According to ML-r2SCAN, AlPt6Ni8 [No. 2] has a formation energy of -0.21 eV/atom.
According to ML-r2SCAN+U, Bi2Cr2Tl6Na6S7O7 [No. 2] has a mean electron effective mass of 1.20 m_e.